# Estimates from a network trained on simulations for real and hypothetical materials (not simulated directly)

Q: What does ML-r2SCAN+rVV10 give for TaTe₄I in bilayer form (remark: this method failed a lab check)?
A: The work of separation is 0.289 J/m².

Q: What does ML-r2SCAN+rVV10 give for Ta₃SI₇ in bilayer form (remark: this method failed a lab check)?
A: The work of separation is 0.262 J/m².

Task: estimate the ML-r2SCAN+rVV10 result for Zr₃SiTe₆ in bilayer form (remark: this method failed a lab check).
Answer: work of separation 0.341 J/m²

Task: estimate the ML-r2SCAN+rVV10 result for bilayer AgInP2Se6 (remark: this method failed a lab check).
Answer: work of separation 0.266 J/m²

Task: estimate the ML-r2SCAN+rVV10 result for bilayer AgAlI4O12 (remark: this method failed a lab check).
Answer: work of separation 0.756 J/m²

Q: What does ML-r2SCAN+rVV10 give for CuCl(OH) in bilayer form (remark: this method failed a lab check)?
A: The work of separation is 0.449 J/m².

Q: What does ML-r2SCAN+rVV10 give for Ca(OAg)₂ in bilayer form (remark: this method failed a lab check)?
A: The work of separation is 0.405 J/m².

Q: What does ML-r2SCAN+rVV10 give for bilayer MoGeTeO6 (remark: this method failed a lab check)?
A: The work of separation is 0.522 J/m².

Task: estimate the ML-r2SCAN+rVV10 result for TaMgSe₃ in bilayer form (remark: this method failed a lab check).
Answer: work of separation 0.319 J/m²

Task: estimate the ML-r2SCAN+rVV10 result for SeH in bilayer form (remark: this method failed a lab check).
Answer: work of separation 0.274 J/m²

Task: estimate the ML-r2SCAN+rVV10 result for AgGaP₂Se₆ in bilayer form (remark: this method failed a lab check).
Answer: work of separation 0.266 J/m²

Q: What does ML-r2SCAN+rVV10 give for Sb₂Te₂S in bilayer form (remark: this method failed a lab check)?
A: The work of separation is 0.309 J/m².

Task: estimate the ML-r2SCAN+rVV10 result for Cl₂Se₂S in bilayer form (remark: this method failed a lab check).
Answer: work of separation 0.233 J/m²

Q: What does ML-r2SCAN+rVV10 give for GeLa₂Te₄ in bilayer form (remark: this method failed a lab check)?
A: The work of separation is 0.290 J/m².

Task: estimate the ML-r2SCAN+rVV10 result for HfS₂ in bilayer form (remark: this method failed a lab check).
Answer: work of separation 0.273 J/m²

Q: What does ML-r2SCAN+rVV10 give for bilayer TaWTe4 (remark: this method failed a lab check)?
A: The work of separation is 0.370 J/m².

Q: What does ML-r2SCAN+rVV10 give for bilayer Ni2TaS2 (remark: this method failed a lab check)?
A: The work of separation is 0.381 J/m².

Task: estimate the ML-r2SCAN+rVV10 result for YTe₃ in bilayer form (remark: this method failed a lab check).
Answer: work of separation 0.380 J/m²

Q: What does ML-r2SCAN+rVV10 give for bilayer V2S2O7H2 (remark: this method failed a lab check)?
A: The work of separation is 0.496 J/m².

Task: estimate the ML-r2SCAN+rVV10 result for ReTeS in bilayer form (remark: this method failed a lab check).
Answer: work of separation 0.334 J/m²

Task: estimate the ML-r2SCAN+rVV10 result for bilayer MgCl2 (group 164) (remark: this method failed a lab check).
Answer: work of separation 0.168 J/m²

Q: What does ML-r2SCAN+rVV10 give for V₃Br₈ in bilayer form (remark: this method failed a lab check)?
A: The work of separation is 0.215 J/m².

Q: What does ML-r2SCAN+rVV10 give for Nb₂PtS₆ in bilayer form (remark: this method failed a lab check)?
A: The work of separation is 0.352 J/m².

Task: estimate the ML-r2SCAN+rVV10 result for Li₂TeO₃ in bilayer form (remark: this method failed a lab check).
Answer: work of separation 0.274 J/m²